Estimated by a model fitted to DFT

Q: What does surrogate r²SCAN+rVV10 give for I-42d CuAlS2(110) on Pm-3m BaSnO3(110)?
A: The work of separation is 1.57 J/m².

Q: What does surrogate r²SCAN+rVV10 give for Fm-3m Li2O(111) on F-43m ZnTe(100)?
A: The work of separation is 0.51 J/m².

Q: What does surrogate r²SCAN+rVV10 give for P-421c Pd4S(110) on Fm-3m Al(100)?
A: The work of separation is 4.76 J/m².

Q: What does surrogate r²SCAN+rVV10 give for thulium (0001) with a neodymium (0001) overlayer?
A: The work of separation is 2.17 J/m².

Task: estimate the surrogate r²SCAN+rVV10 result for nickel (110) with a titanium trialuminide (101) overlayer.
Answer: work of separation 4.81 J/m²

Q: What does surrogate r²SCAN+rVV10 give for Ba3As2O8 (01-12) with a CoPt (001) overlayer (remark: this method failed a lab check: work of separation)?
A: The work of separation is 0.82 J/m².

Q: What does surrogate r²SCAN+rVV10 give for magnesium chloride (0001) with a vanadium (110) overlayer (remark: this method failed a lab check: work of separation)?
A: The work of separation is 0.2 J/m².

Q: What does surrogate r²SCAN+rVV10 give for Nb3Se4 (11-20) with a lead (111) overlayer?
A: The work of separation is 0.68 J/m².

Q: What does surrogate r²SCAN+rVV10 give for chrome carbide (001) with a HoMg (100) overlayer?
A: The work of separation is 3.51 J/m².

Q: What does surrogate r²SCAN+rVV10 give for titanium trisulfide (101) with a Ni5Ge3 (110) overlayer (remark: this method failed a lab check: work of separation)?
A: The work of separation is 1.29 J/m².

Task: estimate the surrogate r²SCAN+rVV10 result for potassium tetrachloropalladate(II) (001) with an OsAl2 (001) overlayer.
Answer: work of separation 1.8 J/m²

Q: What does surrogate r²SCAN+rVV10 give for TiRe (100) with a TiW (110) [bcc (110)] overlayer?
A: The work of separation is 5.59 J/m².

Q: What does surrogate r²SCAN+rVV10 give for RbTmO2 (10-14) with a Nb4AlC3 (0001) overlayer (remark: this method failed a lab check: work of separation)?
A: The work of separation is 1.42 J/m².

Q: What does surrogate r²SCAN+rVV10 give for lead (111) on top of zirconia (100) (polar orthorhombic hafnia type) (remark: this method failed a lab check: a work of adhesion's change between two substrates)?
A: The work of separation is 0.45 J/m².

Task: estimate the surrogate r²SCAN+rVV10 result for cadmium silicon arsenide (101) with a chromium dioxide (110) overlayer (remark: this method failed a lab check: work of separation).
Answer: work of separation 0.89 J/m²

Task: estimate the surrogate r²SCAN+rVV10 result for cadmium diphosphide (100) with a CoGa (110) overlayer (remark: this method failed a lab check: work of separation).
Answer: work of separation 1.14 J/m²

Q: What does surrogate r²SCAN+rVV10 give for cadmium telluride (110) with a calcium hydride bromide (001) overlayer?
A: The work of separation is 0.17 J/m².

Task: estimate the surrogate r²SCAN+rVV10 result for iron (100) with a TmAu (111) overlayer.
Answer: work of separation 2.83 J/m²

Task: estimate the surrogate r²SCAN+rVV10 result for YCuO2 (11-22) with a titanium aluminide (001) overlayer (remark: this method failed a lab check: work of separation).
Answer: work of separation 2.83 J/m²

Q: What does surrogate r²SCAN+rVV10 give for hexagonal cadmium sulfide (10-10) with a lithium nitride (10-10) overlayer?
A: The work of separation is 1.06 J/m².

Task: estimate the surrogate r²SCAN+rVV10 result for P4/mmm TaRu(101) on R-3c LaCuO3(10-14).
Answer: work of separation 5.34 J/m²

Task: estimate the surrogate r²SCAN+rVV10 result for lithium (110) on top of hafnium oxide (110) (polar orthorhombic hafnia type) (remark: this method failed a lab check: a work of adhesion's change between two substrates).
Answer: work of separation 1.61 J/m²

Q: What does surrogate r²SCAN+rVV10 give for V6C5 (0001) with a Ni3Ge (110) overlayer?
A: The work of separation is 4.99 J/m².

Task: estimate the surrogate r²SCAN+rVV10 result for Pm-3m Cu3Au(100) on Fd-3m ZrMo2(100).
Answer: work of separation 3.84 J/m²